Surrogate-model predictions

estimated HSE06 predicts that As on Si's site next to interstitial Li in β-Si3N4 [P63/m] has a pairing energy (positive if bound) for neutral defects of 3.55 eV.
ML-HSE06 predicts that diffusion of interstitial Ru in orthorhombic disilicon dinitride oxide [Cmc21, No. 36] (doubly positive) has a migration barrier of 0.88 eV.
ML-predicted HSE06 predicts that Sr on Hf's site next to W on Hf's site in HfZrO4 [Pc] (an ordered alloy) has a pairing energy (positive if bound) for (Sr_Hf–W_Hf)′′′′′′ formed from Sr_Hf′′ + W_Hf′′′′ of -0.77 eV.
ML-estimated HSE06 gives the F interstitial complexed with a S substitutional on Si in 4H-silicon carbide a pairing energy (positive if bound) for (S_Si–F_i)′ formed from S_Si^× + F_i′ of 0.76 eV.